Surrogate-model predictions

Task: estimate the ML-predicted HSE06 result for a complex of aluminum at a boron site and aluminum on the boron site in cubic BAs in F-43m.
Answer: binding energy for all-neutral constituents -0.14 eV

Task: estimate the ML-predicted HSE06 result for Al replacing a Zr atom paired with Hf substituting for O in HfZrO4 in Pc (an ordered alloy).
Answer: binding energy (attraction positive) for Al_Zr(-1) + Hf_O(-2) → Al_Zr–Hf_O(-3) 0.7 eV

Task: estimate the ML-predicted HSE06 result for the 1NN complex of Cl occupying one O site with substitutional As on the Y site in cubic Y2O3 in Ia-3 (remark: shallow levels aren't counted).
Answer: position of the +1/-1 level above the VBM 3.79 eV

Q: What does ML-HSE06 give for the Cd_Ga-Mn_Ga complex in β-Ga2O3 (remark: shallow levels aren't counted)?
A: The transition level below conduction band (-1/-2) is 0.88 eV.

Task: estimate the estimated HSE06 result for Ta on interstitial sites, q = +1 in Si3N4 (β-phase).
Answer: migration barrier 1.01 eV

Q: What does estimated HSE06 give for the 1NN complex of substitutional B on the Ge site with a single N interstitial in SiGe, ordered as zinc blende (the real alloy is random) (remark: shallow levels aren't counted)?
A: The 0/-1 level relative to the VBM is 0.65 eV.

Q: What does surrogate HSE06 give for a complex of F on the Si sublattice and a vacancy on the C sublattice at nearest-neighbour separation in 4H-SiC (remark: shallow levels aren't counted)?
A: The -1/-2 charge-state transition energy above the VBM is 2.93 eV.

Q: What does estimated HSE06 give for Cu on Al's site next to interstitial O in α-Al2O3 (remark: shallow levels aren't counted)?
A: The position of the 0/-1 level above the VBM is 2.04 eV.

Task: estimate the ML-predicted HSE06 result for the C_Si substitutional defect adjacent to the Sr-on-Si substitution in alpha-quartz SiO2.
Answer: energy gain upon C_Si(0) + Sr_Si(0) → C_Si–Sr_Si(0) 1.93 eV

Task: estimate the ML-estimated HSE06 result for interstitial Ga atoms in the +3 charge state in MoS2 in P63/mmc (bulk 2H).
Answer: long-range migration barrier 1.21 eV

Q: What does ML-estimated HSE06 give for a Mn_Hf substitution paired with a Se atom occupying an O site in polar orthorhombic HfO2?
A: The reaction energy gain for Mn_Hf(0) + Se_O(+2) → Mn_Hf–Se_O(+2) is 1.2 eV.

Q: What does ML-predicted HSE06 give for a vacant Al site in the first coordination shell of a vacant Al site in wurtzite AlN?
A: The binding energy evaluated at the valence band's top is 0.52 eV.

Task: estimate the ML-predicted HSE06 result for Pt on Si's site next to interstitial K in silicon (remark: shallow levels aren't counted).
Answer: position of the +2/+1 level above the VBM 0.01 eV

Task: estimate the surrogate HSE06 result for the Sr-on-In substitution as a nearest neighbour of a single Cd atom replacing In in zinc-blende InP in F-43m.
Answer: binding energy for E_F pinned at mid-gap -0.26 eV

Task: estimate the surrogate r2SCAN result for interstitial Mo atoms in charge state +4 in AlAs in F-43m (zinc-blende).
Answer: migration barrier 1.78 eV

Task: estimate the estimated HSE06 result for interstitial B next to interstitial Fe in bulk hexagonal BN.
Answer: binding energy (positive if they attract) (Fermi level at mid-gap) 0.82 eV

Q: What does estimated HSE06 give for one N atom in place of a host O atom directly beside the V_Be defect in bromellite (BeO) (remark: shallow levels aren't counted)?
A: The +3/+2 level relative to the VBM is 0.79 eV.

Task: estimate the ML-estimated HSE06 result for Si at a site normally held by Ti in the first coordination shell of Te substituting for O in rutile (TiO2).
Answer: binding energy (positive if they attract) (Fermi level at the host's own trapped hole's level) 0.78 eV

Task: estimate the ML-HSE06 result for K on In's site next to interstitial Cu in bixbyite In2O3 in Ia-3.
Answer: energy released by the reaction K_In(-1) + Cu_i(+2) → K_In–Cu_i(+1) 2.04 eV

Task: estimate the surrogate HSE06 result for Na on Cu's site next to interstitial Fe in Cu2O in Pn-3m (remark: shallow levels aren't counted).
Answer: transition level above valence band (+2/+1) 0.52 eV

Q: What does estimated HSE06 give for the B_Ge-F_i pair in germanium?
A: The pair binding energy at total charge 0 is 0.72 eV.

Task: estimate the ML-predicted HSE06 result for substitutional C on the S site next to the O_i defect in zinc-blende ZnS.
Answer: pair binding energy at total charge 0 1.52 eV

Task: estimate the ML-predicted HSE06 result for substitutional P on the Sr sublattice paired with Re in place of one Ti atom in tetragonal SrTiO3.
Answer: binding energy (positive if they attract) (P_Sr(+1) + Re_Ti(+2) → P_Sr–Re_Ti(+3)) 0.39 eV

Task: estimate the ML-predicted HSE06 result for the nearest-neighbour configuration of interstitial Cu and an extra K atom between lattice sites in sinoite (Si2N2O) (remark: shallow levels aren't counted).
Answer: transition level above valence band (+3/+2) 0.15 eV

Task: estimate the estimated HSE06 result for the Ag_Ge substitutional defect paired with N at an interstitial site at nearest-neighbour distance in quartz-type GeO2.
Answer: pair binding energy (Ag_Ge(-1) + N_i(+1) → Ag_Ge–N_i(0)) 2.77 eV

Task: estimate the ML-HSE06 result for substitutional Cl on the Te sublattice paired with a Ni_i interstitial in ZnTe in F-43m.
Answer: binding energy with the Fermi level at the conduction band's bottom 0.48 eV

Q: What does ML-estimated r2SCAN give for migration of interstitial Br in GaN in P63mc (wurtzite, charge +3)?
A: The kinetic barrier to long-range diffusion is 1.35 eV.

Q: What does estimated HSE06 give for Mg in place of one Zr atom paired with Sb replacing a Zr atom in zircon-type ZrSiO4?
A: The fixed-charge binding energy for Mg_Zr(-2) + Sb_Zr(+1) → Mg_Zr–Sb_Zr(-1) is 0.65 eV.

Task: estimate the surrogate HSE06 result for Be on Zn's site next to interstitial C in zincite (ZnO).
Answer: pair binding energy (Be_Zn(0) + C_i(+1) → Be_Zn–C_i(+1)) 1.01 eV

Q: What does surrogate HSE06 give for a nearest-neighbor pair of substitutional Ta on the Zr sublattice and Al replacing a Zr atom in baddeleyite (ZrO2) (remark: shallow levels aren't counted)?
A: The transition level above valence band (0/-1) is 4.82 eV.

Task: estimate the surrogate HSE06 result for N on C's site next to Pt on C's site in diamond (remark: shallow levels aren't counted).
Answer: 0/-1 ionization level above the VBM 3.18 eV

Q: What does ML-predicted HSE06 give for interstitial H next to interstitial vanadium (V, which isn't a vacancy) in HfSiO4 in I41/amd?
A: The E_bind (positive if bound) for Fermi energy at the valence band edge is -0.98 eV.